Approximate values from a learned model for real and hypothetical materials.

Calculations on amorphous Be0.8Al0.2O1.1 on monolayer MoS2 with ML-r²SCAN with hybrid band edges (remark: a learned potential made the glass; this method failed a lab check) yield a band offset CBM(Be0.8Al0.2O1.1) − CBM(MoS2) of 3.52 eV.